Estimates from a network trained on simulations for real and hypothetical materials (not first-principles results)

| Formula | Space group | Functional | Estimated band gap Eg [eV] |
|---|---|---|---|
| orthorhombic NbO(PO4) | Pca2_1, #29 | ML-r2SCAN meta-GGA | 3.3 |